In place of calculations or measurements, all entries below give a machine-learned model's estimate of what the named method would yield. Some random noise has been added.

The ML-predicted r²SCAN+rVV10 functional places the relaxed film-substrate work of separation for the Sr(111)/N-terminated Ta2N(-12-11) interface after the addition of a sheet density of 3.9e14 Al atoms per cm² (remark: this method has passed no lab check, and failed one on pairs that react) at 2.0 J/m^2.
For reference, the ML-predicted r²SCAN relaxed interfacial work of separation for an overlayer of Sn(100) on ε-TaN-structured TaN(10-11) with Cl at 5.4 atoms per nm² at the buried interface (remark: not checked against measurements) is 0.08 J/m^2.
ML-predicted r²SCAN+rVV10 puts the relaxed interfacial work of separation for Bi(0001) in contact with β-gallia-structured Ga2O3(100) across an interface containing an amount of F equivalent to 0.83 ML (remark: this method failed a lab check: a work of adhesion's change between two substrates) at 0.6 J/m^2.
ML-predicted r²SCAN puts the relaxed work of separation (cost per unit area of detaching the film, with the impurity on the more favourable face) for PtSi(011) coated with Tl(0001), with 13.7 atoms of N per square nanometre at the boundary (remark: not checked against measurements) at 0.20 J/m^2.
Using ML-predicted r²SCAN, we find that the segregation energy per atom (most stable interface position minus a position inside the semiconductor) for the Zr_i defect at the junction of IrO2 and SiGe(001) (remark: an idealized interface) is -2.6 eV.
For the pairing energy (positive = bound) for neutral pair from neutral constituents for the Zn-Br pair (Znᵢ–Br(O)) in rutile O₂Ti (P4₂/mnm), the ML-predicted HSE value is -0.24 eV.
Within ML-predicted HSE, the association energy (positive if bound) for neutral pair from neutral constituents for Te on P's site next to interstitial Nb in zinc-blende InP (F-43m) comes to about -0.5 eV.
With exchange and correlation described by ML-predicted HSE, the pair binding energy (isolated defects minus complex) for neutral pair from neutral constituents for an O–Cr defect pair (Oᵢ–Cr_Ge) in tetragonal GeO₂ is 1.0 eV.
With ML-predicted r²SCAN, the work of separation (relaxed, with the impurity staying on whichever surface gives the lower energy) for Sn(100) on C-terminated WC(0001) with 10.3 Si atoms per square nanometre between them (remark: not checked against measurements) is about 1.1 J/m^2.
Q: What is the ML-predicted r²SCAN+rVV10 work of separation for the CuAu(101)/Nb2C(01-11) boundary decorated with 7.5 atoms of Ti per square nanometre (remark: this method has passed no lab check, and failed one on pairs that react)? A: 3.86 J/m^2.
Here the work of adhesion (energy per area to part the interface into relaxed surfaces, leaving the impurity where the energy is lower) for the Ru(0001)/B-terminated ScB2(11-21) interface after the addition of Si at an areal density of 6.4 nm^-2 (remark: not checked against measurements) is given by ML-predicted r²SCAN as about 3.3 J/m^2.
Our ML-predicted HSE estimate of the binding energy E_b (energy released on pairing) for neutral pair from neutral constituents for a defect pair of H substituting for O and Pt substituting for Al in θ-Al₂O₃ is about 0.6 eV.
With the ML-predicted HSE functional, the binding energy (neutral pair from neutral constituents, positive if bound) for a vacancy on the F sublattice complexed with a substitutional Ge impurity at the Ca site in cubic calcium fluoride works out to 0.6 eV.
With the ML-predicted HSE functional, the pair binding energy (positive means attraction) for neutral defects for the gold-zirconium pair (AuSi–ZrSi) in diamond cubic silicon (Fd$\bar{3}$m, cubic) works out to about 1.1 eV.
The table lists the ML-predicted r²SCAN segregation energy (energy change on moving the dopant from inside the semiconductor to its most stable interface site) for the N_i defect at the junction of Cr and Si(001) (remark: an idealized interface) as -1.63 eV.
When Au(001)/polar orthorhombic hafnia-structured ZrO2(210) with Si at a dose of 6.0e14 cm^-2 between film and substrate (remark: not checked against measurements) is treated with ML-predicted r²SCAN, the relaxed film-substrate work of separation is 0.9 J/m^2.
For RuO2(110) covered first with a sheet density of 1.1e15 B atoms per cm² and then with In(101) (remark: not checked against measurements), we find the ML-predicted r²SCAN interfacial work of separation (both surfaces relaxed, impurity retained by the one that binds it more strongly) to be 0.5 J/m^2.
Modelling Re on Ge's site next to interstitial Li in diamond-cubic Ge (Fd-3m) with ML-predicted HSE, one finds that the pairing energy (neutral pair from neutral constituents, energy released on pairing) is 1.0 eV.
